These calculated values have been blurred a little, so none is exact

hexagonal GaN, Mn on Ga's site next to Si on Ga's site
functional: approximate HSE06
binding energy for Mn_Ga(0) + Si_Ga(+1) → Mn_Ga–Si_Ga(+1): 0.02 eV

polar orthorhombic HfO2, N on the O site paired with Si substituting for Hf
functional: approximate HSE06
remark: N_O–Si_Hf(+4) has rearranged away from the named sites
binding energy (positive if they attract) (N_O(+3) + Si_Hf(+1) → N_O–Si_Hf(+4)): 3.31 eV